Machine-learning estimates, not calculations

Calculations on Cmcm VB(010) on R-3m KLuS2(10-11) with ML-predicted r²SCAN+rVV10 (remark: this method failed a lab check: work of separation) yield a work of separation of 1.08 J/m².
With ML-predicted r²SCAN+rVV10, we obtain for B1 magnesium oxide (100)/NaCl-type sodium iodide (100) a work of separation of 0.26 J/m².
Calculations on TiN(001) on N-ended MoN(11−20) (δ-MoN structure) with ML-predicted r²SCAN+rVV10 (remark: this method has passed no lab check, and failed one on pairs that react) yield a work of separation of 1.65 J/m².
Calculations on Pm-3m MgAg(100) on P63/mmc GaSe(0001) with ML-predicted r²SCAN+rVV10 (remark: this method failed a lab check: work of separation) yield a work of separation of 0.53 J/m².
With ML-predicted r²SCAN+rVV10, we obtain for I4/mmm Hf3Te2(001) on Pnma Sb2S3(100) (remark: this method failed a lab check: work of separation) a work of separation of 0.27 J/m².
Calculations on cubic lanthanum hexaboride (111)/orthorhombic Hf$_{3}$AlN (001) with ML-predicted r²SCAN+rVV10 yield a work of separation of 2.34 J/m².
Calculations on cubic ZrIr$_{3}$ (100)/cubic tantalum carbide (100) with ML-predicted r²SCAN+rVV10 yield a work of separation of 3.97 J/m².
Calculations on L12 TmIn$_{3}$ (111)/hexagonal potassium phosphide (10$\bar{1}$0) with ML-predicted r²SCAN+rVV10 (remark: this method failed a lab check: work of separation) yield a work of separation of 0.7 J/m².
Calculations on hexagonal LaZn$_{5}$ (0001)/tetragonal cadmium diarsenide (100) with ML-predicted r²SCAN+rVV10 (remark: this method failed a lab check: work of separation) yield a work of separation of 1.48 J/m².
With ML-predicted r²SCAN+rVV10, we obtain for cubic silicon (110)/tetragonal barium tritelluride (001) a work of separation of 0.92 J/m².
With ML-predicted r²SCAN+rVV10, we obtain for B2 LiTl (110)/rhombohedral PdCoO$_{2}$ (0001) a work of separation of 3.37 J/m².
With ML-predicted r²SCAN+rVV10, we obtain for cubic TiPtGe (110)/orthorhombic barium magnesium fluoride (010) a work of separation of 1.15 J/m².